Machine-learning estimates

Formula & Space group & System & Method & Remark & Result \\
\hline
CaPdF$_{6}$ & R-3 & paired Ca-on-Pd and Pd-on-Ca antisites, charge: 0 & ML-r2SCAN meta-GGA & - & energy cost of swapping two nearby atoms 4.03 eV \\
a-In–As–B–Se (35 at.% In, 19 at.% As, 19 at.% B and 27 at.% Se) & - & - & ML-r2SCAN+rVV10 & a learned potential made the glass & density ρ 5.51 g/cm^3 \\
Ba$_{6}$Ge$_{2}$O$_{8}$(O$_{2}$) & I4/m & (101) slab & ML-r2SCAN meta-GGA & - & ionization energy 4.20 eV \\
K$_{3}$Ca$_{2}$UO$_{6}$ & C2/m & - & ML-HSE06 hybrid DFT & - & high-frequency dielectric constant ε$_{∞}$ 3.19 \\
ZnGaAsS & R3m & Zn migration by the interstitial mechanism, charge: 2, path: the easiest & ML-r2SCAN+rVV10 on a learned potential's paths & - & activation energy for migration 0.42 eV \\
V$_{6}$GeAl (221) & Pm-3 & - & ML-r2SCAN meta-GGA & - & electron work function 4.00 eV \\
LiI(100) on ScNiBi(110) & - & - & ML-r2SCAN+rVV10 with HSE06 band edges & - & barrier height for holes going from LiI to ScNiBi -3.52 eV \\
TmCuO$_{3}$ & Pnma & - & ML-r2SCAN+U & - & m$_{h}$* 2.92 m0 \\
ZrN(100) deposited on SnO(001) & - & - & ML-r2SCAN+rVV10 with HSE06 band edges & this method failed a lab check & electron Schottky barrier -0.32 eV \\
La$_{5}$O$_{2}$NS$_{4}$ & C2/m & point defect H$_\text{i}$, in the growth that favours it most & ML-r2SCAN with HSE06 band edges & further charges may be stable & ΔH$_{f}$ (E$_{F}$ = E$_{VBM}$ + E$_{g}$/2) 0.16 eV \\
ScGa on diamond(110) & - & - & ML-r2SCAN with HSE06 band edges & this method failed a lab check & electron Schottky barrier 4.27 eV \\
LaGa$_{7}$Pb$_{4}$O$_{16}$ & Ama2 & - & ML-HSE06 hybrid DFT & - & estimated energy gap 4.41 eV \\
OMg3Nb5 & P21/m & - & ML-r2SCAN meta-GGA & - & estimated energy gap 0.00 eV \\
CaCd$_{3}$S$_{4}$ & I-42m & point defect Cd$_\text{S}$ & ML-DD-RSH-CAM & further charges may be stable & ε(0/-1) − E$_{v}$ 3.43 eV \\
CeCuAg$_{2}$S$_{4}$ & P-1 & paired Ce-on-Cu and Cu-on-Ce antisites, charge: 0 & ML-r2SCAN meta-GGA & - & energy cost of swapping two nearby atoms 1.68 eV \\
Cu$_{3}$Au(111) coating on Mo-terminated MoC(0001) & - & - & ML-r2SCAN+rVV10 & this method failed a lab check & work of separation (WoS) 3.79 J m⁻² \\
Fm-3m PtIn2(110) on Fm-3m Cu(111), fit 3 & - & - & ML-r2SCAN+rVV10 & this method failed a lab check & work of interfacial separation 2.41 J m⁻² \\
a-Sn–Ge (59 at.% Sn and 41 at.% Ge) & - & - & ML-r2SCAN meta-GGA & a learned potential made the glass & static k value 26.3 \\
Ra$_{3}$Sc$_{2}$O$_{5}$Cl$_{2}$ & I4/mmm & - & ML-r2SCAN meta-GGA & - & estimated energy gap 4.35 eV \\
Pr2MgNiO6 & P21/m & - & ML-r2SCAN meta-GGA & - & m$_{h}$* 2.44 m0 \\
amorphous Hf71Si29 oxide & - & - & ML-r2SCAN+rVV10 & a learned potential made the glass & E$_{form}$ -3.48 eV atom⁻¹ \\
Mg$_{2}$SnGeN$_{4}$ & Pmn2$_{1}$ & point defect H$_\text{i}$ & ML-r2SCAN with HSE06 band edges & further charges may be stable & ε(+1/0) − E$_{v}$ 2.67 eV \\
β-Ga2O3/β-AlIn0.25Ga0.75O3 on β-In0.5Ga1.5O3(010) & - & - & an ML model of a dielectric-dependent hybrid+SOC & this method failed a lab check & barrier height for holes going from β-Ga$_{2}$O$_{3}$ to β-AlIn$_{0.25}$Ga$_{0.75}$O$_{3}$ 0.12 eV \\
La(001) coating on Ni$_{2}$Si(210) & - & - & ML-r2SCAN+rVV10 & this method failed a lab check & work of separation (WoS) 3.04 J m⁻² \\